Within ML-r2SCAN+rVV10, the Zr(0001)–bixbyite-type In2O3(110) interface (remark: this method failed a lab check) is found to have a work of separation of 4.02 J/m².

A neutral vacant oxygen site (Va(O)) in ZnO (space group P6422, #181) (O-rich) was studied in ML-r2SCAN+rVV10, where its formation energy equals 4.05 eV.